Approximate values: calculated results with some random noise added.

For the E_bind (neutral pair from neutral constituents, positive = bound) of an O–Si defect pair (Oᵢ–Si_Y) in cubic Y₂O₃ (remark: the host may rearrange around Si_Y–O_i(0)), approximate HSE06 yields about 3.0 eV.
Evaluating the metastable (1+/0) thermodynamic transition level below the conduction band edge for Cl on O's site next to interstitial H in alpha-Al2O3 (R-3c) with approximate HSE06 gives about 4.2 eV.
For a system consisting of a Zr–Mg defect pair (Zr_Hf–Mg_Hf) in ferroelectric orthorhombic HfO₂, the approximate r²SCAN metastable (1-/2-) thermodynamic transition level above the valence band edge is about 0.5 eV.
Estimated dopant energy at the interface relative to that in bulk AlAs for the AlAs/GaAs(001) heterojunction with an interfacial Cu interstitial (sheet concentration of 1.56×10¹⁴ atoms/cm²) (approximate HSE06): about 0.0 eV.
The energy of vacancy formation for the Mo–vacancy pair moving on the Al sublattice in Al, according to approximate r²SCAN, is 0.98 eV.
Next is diffusion of interstitial K in hexagonal La₂O₃ (charge state +1), where approximate HSE06 puts the barrier to migration along the (0 0 1) plane at 1.19 eV.
The E_bind ((Mg_Ga-V_N) (q = 0) from Mg_Ga (q = -1) + V_N (q = +1), positive = bound) that approximate r²SCAN assigns to a vacancy–Mg defect pair (V_N–Mg_Ga) in GaN is about 0.97 eV.
Using approximate r²SCAN, we find that the solute-vacancy binding energy (positive when binding is favorable) for the Al–vacancy pair moving on the Ru sublattice in Ru is about 0.1 eV.
Turning to a Cu–Mg defect pair (Cuᵢ–Mg_Al) in α-Al₂O₃ (R3̄c) (remark: Mg_Al–Cu_i(+2) can rearrange into a lower defect; Mg_Al–Cu_i can rearrange into a lower defect), the approximate HSE06 E_bind (EF at the VBM, positive = bound) amounts to 0.65 eV.
Within the approximate HSE06 approximation, the dopant energy at the interface relative to that in bulk GaAs for oxygen occupying the arsenic site at the boundary between the Al₀.₅Ga₀.₅As layer and the underlying GaAs(001) (sheet concentration of 1.56×10¹⁴ atoms/cm²) takes the value about -1.00 eV.
For the Hf–vacancy pair moving on the Sn sublattice in rutile SnO₂ (charge state -4) (remark: r2SCAN's barrier changed by -0.36 eV from the smaller supercell to the larger, so it may not be converged in the cell's size), the energy at the top of the highest solute-atom jump expected from approximate r²SCAN is 2.7 eV.
Our approximate HSE06 estimate of the (2+/1+) thermodynamic transition level below the conduction band edge for C on B's site next to a vacancy of N in BN (F-43m) (remark: C_B–v_N can rearrange into a lower defect) is 2.71 eV.
The approximate HSE06 energy at the top of the highest solute-atom jump for C migration by the vacancy mechanism in HfO2 (P21/c, monoclinic, on O's site, paired with a vacancy of O, charge 0) is 2.9 eV.
Note that the approximate r²SCAN E_bind ((P_Si-Hᵢ) (q = -2) from P_Si (q = -1) + Hᵢ (q = -1), positive = bound) for a H–P defect pair (Hᵢ–P_Si) in orthorhombic Si₂N₂O (Cmc2₁) is 0.7 eV.
Our approximate r²SCAN estimate of the site energy w.r.t. the main interface site (substituting for As, 4th GaAs atomic layer) for sulfur occupying the arsenic site at the boundary between the Al₀.₂₅Ga₀.₇₅As layer and the underlying GaAs(001) (sheet concentration of 1.56×10¹⁴ atoms/cm²) is 0.06 eV.
Method: approximate r2SCAN+rVV10; property: work of separation (WoS); structure: cubic Mo(110) deposited on cubic Sr₃SnO(110); value: 1.1 J m-2.
The predicted φBp for Fm-3m Rh(111) on P41212 SiO2(101) (remark: this method failed a lab check: a barrier's change between two metals on one substrate), using approximate r2SCAN+rVV10 with HSE06 band edges, is about 3.8 eV.
What does approximate HSE06 + spin-orbit coupling give for the CBM of In₀.₂₅Al₀.₇₅As relative to AlAs₀.₅₆₂₅P₀.₄₃₇₅ of the junction between AlAs₁₋ₓPₓ (x = 0.4375) and InₓAl₁₋ₓAs (x = 0.25) grown on GaAs(001)? 0.11 eV.
